Surrogate-model predictions for materials that may not exist (not calculations).

With ML-DD-RSH-CAM, we obtain for Fe_In in As3Ga2In (Cc, no. 9) (remark: further charges may be stable) a (1−/0) defect level below the bottom of the conduction band of 0.6 eV.
With ML-HSE, we obtain for Li_S in CaNi2S4 (P2_1/m, no. 11) (remark: further charges may be stable) a (1−/0) defect level below the bottom of the conduction band of 0.5 eV.
Calculations on Vac_Ag in Ag2MgS4Si (I-4, no. 82) with ML-r2SCAN with HSE06 band edges (remark: further charges may be stable) yield a (1−/0) defect level below the bottom of the conduction band of 2.8 eV.
With ML-DD-RSH-CAM, we obtain for Se_Zr in O4SeZr (I4_1/amd, no. 141) (remark: further charges may be stable) a (1−/0) defect level below the bottom of the conduction band of 2.3 eV.
With ML-r2SCAN with HSE06 band edges, we obtain for Gd_Ca in CaCu2S2 (P-3m1, no. 164) (remark: further charges may be stable; 4f levels left out) a (1−/0) defect level below the bottom of the conduction band of 0.1 eV.
With ML-HSE, we obtain for Nb on Si's site in BeHgSi2P4 (I-4) (remark: further charges may be stable) a (1−/0) defect level below the bottom of the conduction band of 0.5 eV.
Calculations on Al_Ge in Ag2GeSTe2 (Cmc2_1, no. 36) with ML-HSE (remark: further charges may be stable) yield a (1−/0) defect level below the bottom of the conduction band of 0.6 eV.
With ML-HSE, we obtain for B_Sn in As4GeMg2Sn (I-4, no. 82) (remark: further charges may be stable) a (1−/0) defect level below the bottom of the conduction band of 1.5 eV.
Calculations on F_O in mazorite (tribasic barium phosphate) with ML-HSE (remark: further charges may be stable) yield a (1−/0) defect level below the bottom of the conduction band of 2.3 eV.
With ML-r2SCAN with HSE06 band edges, we obtain for Ni_Zn in copper zinc tin selenide (I-4, no. 82) (remark: further charges may be stable) a (1−/0) defect level below the bottom of the conduction band of 0.0 eV.
With ML-r2SCAN+rVV10 with HSE06 band edges, we obtain for Vac_In in AlInSb2 (R3m, no. 160) (remark: further charges may be stable) a (1−/0) defect level below the bottom of the conduction band of 1.0 eV.
Calculations on Ni_Cd in cadmium thiochromite (Fd-3m, no. 227) with ML-HSE (remark: further charges may be stable) yield a (1−/0) defect level below the bottom of the conduction band of 0.5 eV.
With ML-DD-RSH-CAM, we obtain for Vac_F in BiFO2Sr (Cmcm, no. 63) (remark: further charges may be stable) a (1−/0) defect level below the bottom of the conduction band of 0.7 eV.
With ML-HSE, we obtain for Cl_O in scheelite-type calcium selenate (remark: further charges may be stable) a (1−/0) defect level below the bottom of the conduction band of 2.6 eV.
Calculations on Vac_Ag in silver aluminium oxide (R-3m, no. 166) with ML-r2SCAN with HSE06 band edges (remark: further charges may be stable) yield a (1−/0) defect level below the bottom of the conduction band of 2.6 eV.
With ML-r2SCAN with HSE06 band edges, we obtain for P_i in magnesium silicon diphosphide (I-42d, no. 122) (remark: further charges may be stable) a (1−/0) defect level below the bottom of the conduction band of 0.6 eV.
Calculations on Vac_O in Ge2O6Zr (C2/c, no. 15) with ML-DD-RSH-CAM (remark: further charges may be stable) yield a (1−/0) defect level below the bottom of the conduction band of 1.7 eV.
Calculations on Li on Sr's site in Sr2CaMoO6 (P21/c) with ML-DD-RSH-CAM (remark: further charges may be stable) yield a (1−/0) defect level below the bottom of the conduction band of 2.9 eV.
Calculations on Al_i in Al2As4Ba3 (C2/c, no. 15) with ML-DD-RSH-CAM (remark: further charges may be stable) yield a (1−/0) defect level below the bottom of the conduction band of 0.3 eV.
Calculations on Si on Hf's site in Er2HfS5 (Pnma) with ML-r2SCAN with HSE06 band edges (remark: further charges may be stable; 4f levels left out) yield a (1−/0) defect level below the bottom of the conduction band of 0.1 eV.
With ML-DD-RSH-CAM, we obtain for As on S's site in BaCu2SnS4 (P3121) (remark: further charges may be stable) a (1−/0) defect level below the bottom of the conduction band of 1.1 eV.
Calculations on C on P's site in In7GaP8 (F-43m) with ML-r2SCAN+rVV10 with HSE06 band edges (remark: further charges may be stable) yield a (1−/0) defect level below the bottom of the conduction band of 1.4 eV.
With ML-r2SCAN with HSE06 band edges, we obtain for C_Si in O5SiTe (P2_1, no. 4) (remark: further charges may be stable) a (1−/0) defect level below the bottom of the conduction band of 0.0 eV.
Calculations on Te_Zn in Ba2SeTe3Zn2 (P4mm, no. 99) with ML-r2SCAN with HSE06 band edges (remark: further charges may be stable) yield a (1−/0) defect level below the bottom of the conduction band of 0.4 eV.
Calculations on N on Se's site in Ba2B4Se13 (P21/c) with ML-r2SCAN with HSE06 band edges (remark: further charges may be stable) yield a (1−/0) defect level below the bottom of the conduction band of 1.3 eV.
Calculations on N_O in olivine-type LuNaO4Si with ML-r2SCAN with HSE06 band edges (remark: further charges may be stable) yield a (1−/0) defect level below the bottom of the conduction band of 3.5 eV.
With ML-HSE, we obtain for W on Ta's site in CaAlTaO5 (C2/c) (remark: further charges may be stable) a (1−/0) defect level below the bottom of the conduction band of 1.1 eV.
Calculations on Ta on W's site in WMoS4 (Amm2) with ML-r2SCAN+rVV10 with HSE06 band edges (remark: further charges may be stable) yield a (1−/0) defect level below the bottom of the conduction band of 1.5 eV.
With ML-r2SCAN+rVV10 with HSE06 band edges, we obtain for Fe_Zn in Cd3Te4Zn (I-42m, no. 121) (remark: further charges may be stable) a (1−/0) defect level below the bottom of the conduction band of 0.0 eV.
Calculations on Se vacancy in Au2HgSiTe2Se2 (C2) with ML-HSE (remark: further charges may be stable) yield a (1−/0) defect level below the bottom of the conduction band of 0.2 eV.
Calculations on O_Te in CdMgTe2 (P3m1, no. 156) with ML-r2SCAN+rVV10 with HSE06 band edges (remark: further charges may be stable) yield a (1−/0) defect level below the bottom of the conduction band of 0.1 eV.
With ML-DD-RSH-CAM, we obtain for Vac_F in CaF6Sr2 (P3_112, no. 151) (remark: further charges may be stable) a (1−/0) defect level below the bottom of the conduction band of 1.5 eV.